A fitted model's guesses for materials that may not exist (not simulated directly):

When KLaTe2(01-12) on a Rb2CaH4(001) substrate is calculated with ML-r2SCAN+rVV10 with HSE06 band edges, the valence offset (film less substrate) is 0.3 eV.

When SnAs2O6 (P-31m, no. 162) is calculated with ML-HSE06 with spin-orbit coupling where it matters, over all directions, the electron effective mass is 0.4 electron masses.